Neural-network predictions (not calculations):

When Na3Sr(CO3)(PO4) (space group P21/m) is calculated with ML-r2SCAN+U, the valence band DOS mass is 10.2 m_0.